ML-r²SCAN predicts that La2MgGe [#123] has an estimated band gap of 0.0 eV. ML-r²SCAN gives Mg3Zn21C8N20 [#15] an estimated band gap of 0.5 eV. ML-r²SCAN gives Ca2NiRuC2N2 [P-4m2] an estimated band gap of 0.0 eV. ML-r²SCAN+rVV10 gives Th11Co3Sb22 [Pmmm] an estimated band gap of 0.0 eV.